Neural-network predictions for materials that may not exist (not first-principles results):

Crystal	Functional	Remark	Static dielectric constant
non-crystalline Ge0.12Sb0.54Se0.07S0.27	ML-r2SCAN	a learned potential made the glass	29.6